# Learned estimates of DFT results for possibly hypothetical materials

Formula, Symmetry, Theory, Result
Ca2Pt7HgSi3, I-4m2, ML-r2SCAN, heat of formation -0.89 eV per atom
Ca4SbIr2Au4, Cmm2, ML-r2SCAN, plasma energy ħω_p 2.81 eV